Rough figures, taken from calculations and perturbed at random

Q: What does approximate HSE06 give for a Sc_Hf-Sc_Hf pair in monoclinic HfO2 in P21/c (remark: the host may rearrange around Sc_Hf–Sc_Hf(+2); the host may rearrange around Sc_Hf(+1))?
A: The Eb (energy cost of separating the pair) for (Sc_Hf–Sc_Hf)⁺² from Sc_Hf⁺¹ + Sc_Hf⁺¹ is 1.45 eV.